Surrogate-model predictions

* Cmmm Ta5B6(010) on Fd-3m Y2Ti2O7(100): estimated r²SCAN+rVV10 (remark: this method failed a lab check: work of separation) work of separation 1.38 J/m²
* Rh(001) on WSi-ended W5Si3(110) (W5Si3 structure): estimated r²SCAN+rVV10 (remark: this method has passed no lab check, and failed one on pairs that react) work of separation 5.67 J/m²
* film of cubic BN(110) on Sr3SiO(100): estimated r²SCAN+rVV10 work of separation 1.08 J/m²
* Pmmn Ag3Sn(021) on Fm-3m Pt(110): estimated r²SCAN+rVV10 work of separation 3.3 J/m²
* RuAl(110) on Nb2C(0001) (anti-CdI2 structure): estimated r²SCAN+rVV10 (remark: this method has passed no lab check, and failed one on pairs that react) work of separation 5.04 J/m²
* Ama2 Sr2GeSe4(100) on P-43m Cu3NbS4(110): estimated r²SCAN+rVV10 work of separation 0.77 J/m²
* film of Co2B(110) on tetragonal ZrO2(100): estimated r²SCAN+rVV10 (remark: this method failed a lab check: work of separation) work of separation 2.21 J/m²
* film of Ru2Si(001) on Cu3Al(021): estimated r²SCAN+rVV10 work of separation 3.89 J/m²
* film of NbRh3(100) on LaAsTe(001): estimated r²SCAN+rVV10 (remark: this method failed a lab check: work of separation) work of separation 2.16 J/m²
* film of KSmS2(0001) on KTbS2(0001): estimated r²SCAN+rVV10 work of separation 1.23 J/m²
* film of orthorhombic SrZrO3(001) on ZnSe(110): estimated r²SCAN+rVV10 work of separation 1.04 J/m²
* film of NiAl(110) on CrB(021): estimated r²SCAN+rVV10 work of separation 4.39 J/m²
* film of cubic TaN(100) on TiGe2(010): estimated r²SCAN+rVV10 work of separation 2.07 J/m²
* film of PdP2O6(210) on La2O2Te(102): estimated r²SCAN+rVV10 work of separation 1.32 J/m²
* 4H SiC(11-20) on Fm-3m Cs2PtCl6(100): estimated r²SCAN+rVV10 work of separation 0.42 J/m²
* film of NaI(100) on AgSbF6(100): estimated r²SCAN+rVV10 work of separation 0.62 J/m²
* film of In(101) on Ni3N(10-11): estimated r²SCAN+rVV10 work of separation 3.25 J/m²
* film of Cr(110) on CrO2(110): estimated r²SCAN+rVV10 work of separation 3.03 J/m²
* film of GeSe(001) on TiS3(001): estimated r²SCAN+rVV10 work of separation 0.22 J/m²
* Pnnm PtGe2(010) on I41md TaP(001): estimated r²SCAN+rVV10 work of separation 3.46 J/m²
* film of FeAl6(100) on Pd16S7(110): estimated r²SCAN+rVV10 work of separation 3.63 J/m²
* La(001)/LiAlO2(100) (γ-LiAlO2 type) interface: estimated r²SCAN+rVV10 (remark: this method failed a lab check: a work of adhesion's change between two substrates) work of separation 0.46 J/m²
* Fm-3m Xe(111) on P63/mmc WSe2(0001): estimated r²SCAN+rVV10 work of separation 0.16 J/m²
* film of Mo5Ge3(110) on Ru(10-10): estimated r²SCAN+rVV10 work of separation 4.78 J/m²